These notes report only estimates from a machine-learned model of what the named methods would give, not calculations or measurements. Some random noise has been added.

For a pair made of Nb on the Al site and Te on the O site (Nb_Al–Te_O) in θ-alumina, ML-predicted hybrid DFT (HSE06) gives the binding energy Eb (positive = bound) for neutral pair from neutral constituents as -0.04 eV.
Modelling a vacancy of O next to interstitial Zn in HfZrO4 (Pc, an ordered alloy) with ML-predicted hybrid DFT (HSE06), one finds that the pairing energy (neutral pair from neutral constituents, isolated defects minus complex) is 2.11 eV.
Note that the ML-predicted DFT (r2SCAN) dopant segregation energy for the P-on-Ge substitution located at the Ge(100)/LaSi boundary (remark: an idealized interface) is -2.3 eV.
For a layer of Ir(001) on a substrate of TiN(001) (rock salt structure) with F impurities at 5.0e14 cm⁻² sandwiched between them (remark: this method has passed no lab check, and failed one on pairs that react), the interfacial work of separation at the ML-predicted r²SCAN+rVV10 level of theory is about 1.00 J/m2.
ML-predicted hybrid DFT (HSE06) complex binding energy (energy cost of separating the pair) for neutral pair from neutral constituents for a Ta interstitial defect next to substitutional C on the O site in monoclinic Ga2O3: 3.4 eV.
In ML-predicted hybrid DFT (HSE06), the E_bind (positive if bound) for neutral pair from neutral constituents associated with the Zr_i–P_Se center in cubic SeZn is 2.9 eV.
Checked the ML-predicted hybrid DFT (HSE06) defect-defect binding energy for a single Li atom replacing W with one vanadium atom adsorbed on the sheet as its nearest neighbour in WSe2 monolayer (remark: all defects neutral) and got 3.14 eV.
For Ge containing the W_i defect attached to a cluster of four P substituted next to a vacancy (remark: all defects neutral), we find the ML-predicted hybrid DFT (HSE06) interstitial trapping energy to be 3.52 eV.
With exchange and correlation described by ML-predicted DFT (r2SCAN), the interfacial work of separation for a film of Rh(001) on PtCoO2(01-12) (delafossite structure) with 0.17 ML of S at the interface (remark: not checked against measurements) is about 1.60 J/m2.
ML-predicted hybrid DFT (HSE06) complex binding energy (neutral defects, energy released on pairing) for the complex formed by an interstitial Pd atom and a Br-for-O substitution in anatase titania (I4₁/amd): about 0.16 eV.
If you need the interfacial segregation energy for the Sn_Si substitutional defect at the boundary between Si(111) and a film of Sc2Pt (relaxed from COD 2106085) (remark: an idealized interface), ML-predicted DFT (r2SCAN) gives about 0.01 eV.
[ML-predicted hybrid DFT (HSE06)] The association energy for neutral pair from neutral constituents (positive = bound) for the Sn-Pt pair (Sn(Zr)–Pt(Si)) in zircon-type ZrSiO₄ is 0.6 eV.
